Estimates, from a fitted model

Columns: ML-estimated band gap [eV]; ML-estimated fusion temperature [K]
K₃Bi₂Br₆Cl₃ 2.65, 748
Sr₂IrS₄ 0.94, 1568
Ba₂Sb₂Se₃O₂ 1.74, 1163
SnS₀.₄Te₀.₆ 0.52, 965
PrTmS₃ 2.24, 1892
cubic BaTi₀.₂₁Zr₀.₇₉O₃ (space group Pm-3m, cubic) 3.73, 2546
AlAs₀.₉₉N₀.₀₁ 2.12, 1892
Pr₃MoO₆Cl₃ 3.05, 1592
EuGd₂O₃.₃Se₀.₇ 1.99, 2196
BiTeAsSe2 0.34, 803
SnO₁.₄₄Se₀.₅₆ 2.09, 1427
Cs2HgGe3Te8 1.10, 785
RbFe₂C₆S₄N₇ 3.19, 622
Si0.38Cs0.62 0.93, 793
NiS₀.₉₆O₀.₀₄ 0.38, 1411
Dy₀.₂Ho₀.₈HO 3.87, 1917
La0.7Y0.3MgS3 2.49, 1485
Rb₉Ag₂Se₂₅Bi₁₃ 0.62, 1036
Fe₂₄AlO₃₉ 2.24, 1743
LuHO₁.₉Se₀.₁ 4.77, 1522
K₀.₂₁Rb₂.₇₉Nb₉Te₄O₃₂ 3.36, 1371
RbSbTeO6 2.92, 1515
GaAs₀.₀₄Sb₀.₉₆ 0.66, 960
monoclinic Pr₂Te₄S₁₁ (space group C2/c, monoclinic) 1.58, 924